Machine-learning estimates, not calculations

Formula  Symmetry  System  Functional  Result
wurtzite GaN  P63mc  nearest-neighbour pair of N at an interstitial site and the Li_Ga substitutional defect  ML-estimated HSE06  energy released by the reaction Li_Ga(-1) + N_i(+1) → Li_Ga–N_i(0) 2.67 eV
fluorite CaF2  -  F vacancy beside O at a F site  surrogate HSE06  binding energy when E_F lies at the conduction band's bottom -0.55 eV